## Pd3B deposited on AlGaAs2(001)
ML-DFT (r2SCAN) results
interfacial energy σ: 0.42 J m⁻²

## LaB6 deposited on Si(100), with Bi segregated at the interface
ML-DFT (r2SCAN) results
interfacial energy σ: 1.62 J m⁻²

## V3Pt deposited on CdS(10-10)
ML-DFT (r2SCAN) results
interfacial energy σ: 0.90 J m⁻²

## Y2Au deposited on InP(100)
ML-DFT (r2SCAN) results
interfacial energy σ: -1.67 J m⁻²